Predictions of a model fitted to DFT for materials that may not exist (not calculations):

| Compound | Symmetry | Case | Method | Remark | Result |
|---|---|---|---|---|---|
| Pmn21 Ag3PSe4(010) on P21/c La2Si2O7(001) | - | - | ML-r2SCAN+rVV10 with HSE06 band edges | - | band offset VBM(Ag3PSe4) − VBM(La2Si2O7) 2.31 eV |
| rhombohedral Ni5ZnAl3In | No. 160 | - | ML-r²SCAN | - | bulk modulus 162 GPa |
| Pm-3n Nb3Ge(110) on P4/mmm MnPt(110) | - | - | ML-r2SCAN+rVV10 | this method failed a lab check | interfacial work of separation 4.32 J/m2 |
| amorphous SiO2/HfO2 with an oxide layer of 50% Ho and 50% Tl | - | - | ML-r²SCAN | a learned potential made the glass; this method failed a lab check; the HfO2 is largely crystalline | ΔVT -0.776 V |
| SrNH | Pnma | B on Sr's site | ML-r2SCAN with HSE06 band edges | further charges may be stable | (+1/0) level relative to the valence band maximum 2.54 eV |
| orthorhombic C26H28N2S4 | No. 21 | - | ML-r2SCAN+rVV10 | - | modulus of rigidity 4.70 GPa |
| a-Co0.92H0.08 (mass density 2.391 g cm⁻³) | - | - | ML-r2SCAN+rVV10 | a learned potential made the glass | ΔEf 0.25 eV/atom |
| orthorhombic Cs2ScSe3 | No. 63 | - | ML-r2SCAN+rVV10 | - | predicted bandgap 0.00 eV |
| orthorhombic BaCaV2S7 | No. 62 | Ca vacancy migration, ion charge: 2, path: the easiest | ML-HSE06 on a learned potential's paths | - | E_mig 0.94 eV |
| orthorhombic YInGa2O6 | No. 31 | - | ML-r2SCAN, quasi-harmonic to first order | - | average linear CTE at room temperature (r2SCAN) 8.1 ×10⁻⁶ K⁻¹ |
| monoclinic NH4Sb4F13 | No. 4 | - | ML-HSE | - | high-frequency dielectric constant 2.52 |
| trigonal MgGdGaO4 | No. 150 | - | ML-r²SCAN | - | average electron effective mass 0.45 m_0 |